Estimates, from a fitted model

# ML-estimated highest phonon frequency [cm^-1]; ML-estimated characteristic Debye temperature [K]; ML-estimated room-temperature thermal conductivity [W/(m K)]; ML-estimated point of fusion [K]; ML-estimated heat of formation [eV/atom]
KTa<sub>2</sub>Pd<sub>4</sub> intermetallic: 245, 219, 19.1, 1587, -0.34
Sr2NdGaO5: 687, 418, 2.15, 2014, -3.11
H<sub>2</sub>C<sub>2</sub>O<sub>3</sub>: 3328, 279, 3.05, 280, -0.78
Nd<sub>4</sub>Ge<sub>5</sub>PbO<sub>17</sub>: 861, 377, 1.60, 1567, -2.65
SbAlTe<sub>2</sub> (#187): 283, 188, 1.60, 935, -0.38
TaHS<sub>2</sub>: 1575, 288, 22.9, 1244, -0.97
RbSm2OsO6: 753, 337, 1.90, 1902, -2.64
rhenium silver oxide (ReAg<sub>3</sub>O<sub>8</sub>): 848, 235, 3.69, 823, -0.52